formula & space group & functional & reflectance at a wavelength of 650 nm [%] \\
\hline
CaIr6Si4 & No. 187 & ML-DFT-r2SCAN & 49.8 \\
Nb2CoNi & P4/mmm & ML-DFT-r2SCAN & 63.4 \\
Pt2InZn7 & No. 156 & ML-DFT-r2SCAN & 74.9 \\
PrRh2Au3 & P6/mmm & ML-DFT-r2SCAN & 59.3 \\
Ta21Nb8AlCu3Ir7 & No. 8 & ML-DFT-r2SCAN & 61.6 \\
SrAuB & I4/mmm & ML-DFT-r2SCAN & 48.4 \\
In5Cu3Pd6 & Fm-3m & ML-DFT-r2SCAN & 67.2 \\
Sr6Zn5Ga & No. 65 & ML-DFT-r2SCAN & 60.5 \\
TaNb3Ir2 & Fmm2 & ML-DFT-r2SCAN & 62.4 \\
Zr3Pd2Si4 & C2/m & ML-DFT-r2SCAN & 52.4 \\
Pt4Zn3Ag & No. 123 & ML-DFT-r2SCAN & 60.0 \\
Ba2AgPt7B2 & No. 166 & ML-DFT-r2SCAN & 55.7 \\
PrAu2Al2 & P4/nmm & ML-DFT-r2SCAN & 55.4 \\
LaYTe2 & No. 166 & ML-DFT-r2SCAN & 38.7 \\
Mg3Ru2Li & No. 164 & ML-DFT-r2SCAN & 59.6 \\
Sc5Sn3N & No. 193 & ML-DFT-r2SCAN & 48.1 \\
Zn2GaAl6 & No. 12 & ML-DFT-r2SCAN & 87.1 \\
HfRuPtZn & F-43m & ML-DFT-r2SCAN & 52.9 \\
NbCrRuPt & No. 216 & ML-DFT-r2SCAN & 58.2 \\
La4AuNi3 & C2/m & ML-DFT-r2SCAN & 57.8 \\
Th5Al2Pd2 & Pnma & ML-DFT-r2SCAN & 67.8 \\
Ca7La7Al7Pt & No. 166 & ML-DFT-r2SCAN & 57.9 \\
Y2ZrZnC & No. 123 & ML-DFT-r2SCAN & 45.3 \\
Mn6NbV2 & No. 12 & ML-DFT-r2SCAN & 53.1 \\